Estimated by a model fitted to DFT

## P63/mmc Ti2AlN(0001) on R3m BaTiO3(11-20)
ML-r2SCAN+rVV10 results
remark: this method failed a lab check: work of separation
work of separation: 2.57 J/m²

## tetragonal Nb₃Si₂(100) on C40 NbGe₂(10-10)
ML-r2SCAN+rVV10 results
work of separation: 3.73 J/m²

## Ccce AuSn4(001) on Fm-3m Au(111)
ML-r2SCAN+rVV10 results
work of separation: 1.48 J/m²

## cubic TiIr₃(100) on tetragonal AuI(001)
ML-r2SCAN+rVV10 results
remark: this method failed a lab check: work of separation
work of separation: 1.34 J/m²